Please note that all values here are machine-learned estimates of the indicated method's results, not actual calculations or measurements. Some random noise has been added.

The binding energy of the complex (neutral defects, > 0 is attractive) obtained with ML-HSE06 for chlorine substituting for arsenic adjacent to bromine substituting for arsenic in gallium arsenide (GaAs) is 0.03 eV.
ML-HSE06 binding energy (positive if they attract) (between neutral defects) for the Ru–vacancy complex (RuAl–VN) in Al1 N1: 1.6 eV.
Evaluating the complex binding energy (> 0 is attractive) for neutral pair from neutral constituents for W in an interstitial position complexed with Li incorporated on the Sn sublattice (W<sub>i</sub>–Li<sub>Sn</sub>) in α-tin monoxide with ML-HSE06 gives 1.55 eV.
For substitutional Au on the Si site next to substitutional P on the Si site in zinc-blende SiGe (an ordered alloy), ML-HSE06 gives the complex binding energy (neutral pair from neutral constituents, energy cost of separating the pair) as 1.32 eV.
With ML-r2SCAN, the work of adhesion (energy per area to part the interface into relaxed surfaces, leaving the impurity where the energy is lower) for an overlayer of copper(001) on B-terminated tantalum diboride (0001) with 0.75 ML of Ti at the buried interface (remark: not checked against measurements) is 4.0 J m⁻².
In this work, the minimum segregation energy (interface minus semiconductor interior, at the most favourable site) for an extra Pt atom between lattice sites placed at the trinickel silicide-on-SiGe(100) interface (remark: an idealized interface) at the ML-r2SCAN level is about -2.2 eV.
For the hafnium-zinc pair (Hf_Ge–Zn_i) in Ge, ML-HSE06 gives the pair binding energy for neutral defects (> 0 is attractive) as 1.30 eV.
Entry for a single Ga atom replacing Si at the plane of contact between iridium monosilicide and SiGe(110) (remark: an idealized interface): ML-r2SCAN energy of segregation (dopant at the optimal interface site minus dopant in the semiconductor) = -0.1 eV.
In the ML-HSE06 description of a nearest-neighbor Ca_Si–Sr_Ge pair in zinc-blende SiGe (atomically ordered alloy), the binding energy of the complex (neutral pair from neutral constituents, positive means attraction) is about 2.7 eV.
